| Crystal | Functional | Remark | Band offset CBM(In0.6875Al0.3125As) − CBM(In0.3125Ga0.6875As0.375Sb0.625) [eV] |
|---|---|---|---|
| In0.3125Ga0.6875As0.375Sb0.625/InAlAs (In content 68.75%) heterostructure, pseudomorphic on InP0.9375Sb0.0625(110) | ML-HSE06+SOC | this method failed a lab check | -0.17 |